Surrogate-model predictions

cubic Rb₂PtCl₆ (100) on cubic BAs (110) by ML-predicted r2SCAN+rVV10 → work of separation 0.19 J/m²
cubic TiC (100) on tetragonal BaHI (001) by ML-predicted r2SCAN+rVV10 (remark: this method failed a lab check: work of separation) → work of separation 0.25 J/m²
TiSi₂ (111) [Fddd] on tetragonal NbTe₄ (100) by ML-predicted r2SCAN+rVV10 → work of separation 0.65 J/m²
I4/mmm Pt2Si(100) on Cmcm YGe(001) by ML-predicted r2SCAN+rVV10 → work of separation 2.61 J/m²
cubic ZrMo₂ (110) on CaF2-type NiSi₂ (110) by ML-predicted r2SCAN+rVV10 → work of separation 4 J/m²
β-Co (111) on benitoite-type BaTiSi₃O₉ (0001) by ML-predicted r2SCAN+rVV10 (remark: this method failed a lab check: work of separation) → work of separation 1.62 J/m²
orthorhombic YGe (010) on orthorhombic Zr₃AlN (001) by ML-predicted r2SCAN+rVV10 → work of separation 2.59 J/m²
orthorhombic TiSi (210) on body-centered cubic Ta (100) by ML-predicted r2SCAN+rVV10 → work of separation 3.62 J/m²